Zr9O2N4 in P-3c1 was studied in ML-DFT (r2SCAN), where its universal anisotropic index equals 0.054.
Within ML-DFT (r2SCAN), Ti2YSi6 in P2/c is found to have a universal anisotropic index of 0.236.
Rh18Fe16Mn4Ta in Imma was studied in ML-DFT (r2SCAN), where its universal anisotropic index equals 0.42.
Zn3Rh2Pd in P-3m1 was studied in ML-DFT (r2SCAN), where its universal anisotropic index equals 0.57.
Within ML-DFT (r2SCAN), La3AgIn12 in P-3m1 is found to have a universal anisotropic index of 0.134.
Within ML-DFT (r2SCAN), Sc6SiSn2Rh3 in Cmcm is found to have a universal anisotropic index of 1.26.
Ni4V10Be3Mn2Sc in P3m1 was studied in ML-DFT (r2SCAN), where its universal anisotropic index equals 0.128.
Within ML-DFT (r2SCAN), WCr3Mn12 in I4/mmm is found to have a universal anisotropic index of 0.95.
Tb4VCa in Cmmm was studied in ML-DFT (r2SCAN), where its universal anisotropic index equals 0.83.
Within ML-r2SCAN+U, CrMnCuO6 in P-31c is found to have a universal anisotropic index of 0.66.
SnZnMoRh in Pmmm was studied in ML-DFT (r2SCAN), where its universal anisotropic index equals 0.50.
ZrNi2Pt in Cmcm was studied in ML-DFT (r2SCAN), where its universal anisotropic index equals 0.31.
Within ML-r2SCAN+rVV10, V2FeTe4 in Fd-3m is found to have a universal anisotropic index of 0.093.
Within ML-DFT (r2SCAN), Ni18Cu4Zn6Ti5La12 in C2/m is found to have a universal anisotropic index of 0.65.
CaSb2O4 in R-3m was studied in ML-r2SCAN+rVV10, where its universal anisotropic index equals 7.1.
Tl3CeO in Pm-3m was studied in ML-DFT (r2SCAN), where its universal anisotropic index equals 0.212.
CaLaPd8B2 in P6/mmm was studied in ML-DFT (r2SCAN), where its universal anisotropic index equals 0.213.
Bi9CSb5O4 in P4/n was studied in ML-r2SCAN+rVV10, where its universal anisotropic index equals 4.0.
distrontium iridium tetroxide in I4/mmm was studied in ML-DFT (r2SCAN), where its universal anisotropic index equals 0.63.
Zr2RhP in Amm2 was studied in ML-DFT (r2SCAN), where its universal anisotropic index equals 0.88.
MnNiAsO6 in P-31c was studied in ML-r2SCAN+U, where its universal anisotropic index equals 0.37.
CuNi3Sr2Si2 in P3m1 was studied in ML-DFT (r2SCAN), where its universal anisotropic index equals 2.44.
Y6Ge2PTe3 in C2/m was studied in ML-DFT (r2SCAN), where its universal anisotropic index equals 0.60.
Within ML-DFT (r2SCAN), CuBa2 in C2/m is found to have a universal anisotropic index of 1.03.